cadmium monosulfide (CdS) (space group F-43m), H$_\text{i}$ defect, in the growth regime where the defect forms most readily by ML-r2SCAN with HSE06 band edges (remark: further charges may be stable) → defect formation energy at mid-gap 1.17 eV
ZnSiTeO$_{6}$ (space group P312), As$_\text{Si}$ defect by ML-r2SCAN with HSE06 band edges (remark: further charges may be stable) → (0/+) defect level above the top of the valence band 4.03 eV
Sr$_{26}$Sn$_{4}$Sb$_{5}$As$_{15}$(310) surface (space group I-4) by ML-r2SCAN+rVV10 → surface energy per unit area 0.76 J/m²
Hf$_{4}$MnN$_{2}$ (space group Cmcm) by ML-r2SCAN → ω$_{p}$ 2.61 eV